Estimates for ideal, clean interfaces

With ML-estimated r²SCAN+rVV10, we obtain for a fcc Pt(111)/orthorhombic ZrPtGe(001) junction a separation work of 4.08 J/m².